- a-BScOx (B:Sc = 60:40): ML-r2SCAN (remark: a learned potential made the glass) static dielectric constant 9.2